compound; symmetry; functional; result
PaSr₂P₃; Fddd, No. 70; ML-r2SCAN; elastic shear modulus 41.6 GPa
Cu2GeSnSe2S2; C2; ML-r2SCAN, without spin-orbit coupling, over all directions; m_e* 0.33 mₑ
TiB on In2AsP(110); -; ML-r2SCAN; specific interface energy γ_i 1.01 J m-2
PtNbCuS₄; I4̄, No. 82; ML-r2SCAN; heat of formation -0.64 eV per atom